Estimates, from a fitted model

For each compound: ML-estimated Poisson's ratio ν; ML-estimated total thermal conductivity [W m⁻¹ K⁻¹]
SiZnZr<sub>6</sub>C<sub>4</sub>: 0.21 17.7
VAl<sub>2</sub>: 0.21 13.6
Nd2HoNbO7: 0.27 0.90
Hf<sub>5</sub>Ga<sub>6</sub>: 0.25 13.0
Sc<sub>0.3</sub>Zr<sub>0.7</sub>Ge<sub>0.94</sub>: 0.24 15.2
K<sub>2</sub>H<sub>4</sub>C<sub>4</sub>O<sub>11</sub>: 0.28 1.31
C12Cs6Br2N: 0.32 1.14
Hf0.4Ti0.6N0.94: 0.24 43.1